Estimates, from a fitted model

compound | ML-estimated band gap [electronvolts]
orthorhombic Ba0.95Fe2Ge0.05Se0.46S2.53 (Cmcm, orthorhombic) = 0.23
In0.02Ga0.98N = 3.18
Al3AgSe5 = 2.94
RbEuBr3 = 2.96
Cd0.19Hg0.81Se = 0.52
PAg0.1Au0.9ClF3 = 3.55
KYSnSe4 = 1.86
Li0.95Ag0.05SbSe2 = 0.87
Tl6TeI4 = 1.77
Sb2Se2.76Te0.24 = 0.92
Rb2SrNb2Se11 = 1.48
AgPSe2O7 = 3.89
KAgBr2 = 3.63
Lu0.63Tm0.37VO4 = 3.64
Ag2CdGeTe3.6S0.4 = 0.90
KCrSe4 = 1.19
AgAl3Hg2Se7 = 1.85
KBi5Se8 = 0.53
orthorhombic RbPbI0.64Br2.36 (Pnma, orthorhombic) = 2.41
Co1.69Cu1.28P1.8As0.2O8 = 2.75
Ba2H2Bi4O9 = 2.89
Zn0.59Sr0.41WO4 = 3.92
Na2CdSnO1.2S2.8 = 2.66
KAg2Ge12B3O30 = 3.87
MgGeAs2 = 1.49
Ca3MnMo2H12O17 = 3.03
Ba0.85Sr0.15O = 4.11
Li2BeGeSe4 = 2.48
La0.22Cr1.78S3 = 0.91
HfNF = 3.33
Li0.65Na0.35SbSe2 = 1.04
Na2Mo4O13 = 3.22